Estimates, from a fitted model

Students should remember that AuPTe has an ML-estimated highest phonon frequency of 370 cm-1.